These calculated values have been blurred a little, so none is exact

Calculations on Si on Hf's site next to interstitial H in HfO2 in Pca21 with approximate HSE06 yield a transition level above valence band (+1/-1) of 3.84 eV.

With approximate HSE06, we obtain for a single Sn atom replacing Ga with the V_Ga defect as its nearest neighbour in wurtzite GaN in P63mc a +1/0 charge-state transition energy above the VBM of 1.35 eV.

Calculations on the Ge_Si-V_O pair in α-quartz SiO2 with approximate HSE06 (remark: the host may rearrange around Ge_Si–v_O(-2)) yield a -1/-2 thermodynamic level (from VBM) of 7.46 eV.

Calculations on Si on Hf's site next to Si on Hf's site in HfSiO4 in I41/amd with approximate HSE06 (remark: Si_Hf–Si_Hf(+4) may not be converged) yield a transition level above valence band (+4/+3) of -0.15 eV.

With approximate HSE06, we obtain for the B_Si-Cl_C pair in 4H-SiC a +1/0 ionization level above the VBM of 2.21 eV.

With approximate HSE06, we obtain for a Ca atom occupying a Zr site beside a Ca_Zr substitution in monoclinic ZrO2 (remark: the host may rearrange around Ca_Zr–Ca_Zr(-2)) a position of the -2/-4 level above the VBM of 2.02 eV.

Calculations on Ga occupying one In site next to the O interstitial in bixbyite In2O3 with approximate HSE06 (remark: Ga_In–O_i(-2) is lower with its parts further apart; at or just beyond a band edge in HSE06) yield a (0/-2) level measured from the valence band maximum of 2.45 eV.

Calculations on magnesium in place of one scandium atom in bixbyite Sc2O3 with approximate HSE06 yield a 0/-1 level, VBM-referenced of 1.17 eV.

Calculations on a Be_Al substitution in wurtzite AlN with approximate HSE06 yield a ε(0/-1) − E_V of 0.81 eV.

With approximate HSE06, we obtain for the nearest-neighbour configuration of the Y-on-Al substitution and substitutional N on the O site in α-Al2O3 a E(+1/0) − E_VBM of 2.04 eV.

With approximate HSE06, we obtain for substitutional tungsten on the hafnium sublattice next to interstitial hydrogen in HfZrO4 in Pc (an ordered alloy) (remark: some electrons of W_Hf–H_i(-3) may be the host's own) a position of the -2/-3 level above the VBM of 4.75 eV.